formula, space group, case, functional, remark, (-/0) level relative to the valence band maximum [eV]
Al2S3, P21/c, Mg on Al's site, ML-r2SCAN+rVV10 with HSE06 band edges, further charges may be stable, 1.12